Values estimated by a neural network for known or invented materials (not first-principles results)

ML-r2SCAN+rVV10 with HSE06 band edges gives La2O2Se(01-11) with a MnIr(110) overlayer (remark: this method failed a lab check) a Schottky barrier Φn of 1.37 eV.
ML-r2SCAN+rVV10 with HSE06 band edges predicts that Cu2O(111) with a RhSi(111) overlayer (remark: this method failed a lab check) has a Schottky barrier Φn of 0.89 eV.
ML-r2SCAN+rVV10 with HSE06 band edges gives CrSi2(10-10) with a TiTc(100) overlayer (remark: this method failed a lab check) a Schottky barrier Φn of 1.13 eV.
ML-r2SCAN+rVV10 with HSE06 band edges gives Na3PaF8(110) with a ZrRu(110) overlayer (remark: this method failed a lab check) a Schottky barrier Φn of 0.58 eV.
ML-r2SCAN+rVV10 with HSE06 band edges predicts that MgF2(100) with a Ni2Si(100) overlayer (remark: this method failed a lab check) has a Schottky barrier Φn of 2.68 eV.
ML-r2SCAN+rVV10 with HSE06 band edges predicts that Cu2ZnSnSe4(100) with a CoAl(110) overlayer (remark: this method failed a lab check) has a Schottky barrier Φn of 0.17 eV.
ML-r2SCAN+rVV10 with HSE06 band edges predicts that BiOF(001) with a Ni2Si(001) overlayer (remark: this method failed a lab check) has a Schottky barrier Φn of 0.62 eV.
ML-r2SCAN+rVV10 with HSE06 band edges gives BaSe(100) with a Co2MnGe(100) overlayer, fit 2 (remark: this method failed a lab check) a Schottky barrier Φn of 0.35 eV.
ML-r2SCAN+rVV10 with HSE06 band edges gives Fddd TiGe2(001) on P42/mnm MgF2(100) (remark: this method failed a lab check) a Schottky barrier Φn of 2.34 eV.
ML-r2SCAN+rVV10 with HSE06 band edges gives Rb2PaF7(11-1) with a WC(11-20) overlayer (remark: this method failed a lab check) a Schottky barrier Φn of 0.57 eV.
ML-r2SCAN+rVV10 with HSE06 band edges predicts that Fddd TiSi2(111) on P42/mnm GeO2(110), fit 2 (remark: this method failed a lab check) has a Schottky barrier Φn of 0.31 eV.
ML-r2SCAN+rVV10 with HSE06 band edges gives C2/m NbSb2(001) on Fm-3m CaO(100) (remark: this method failed a lab check) a Schottky barrier Φn of 1.46 eV.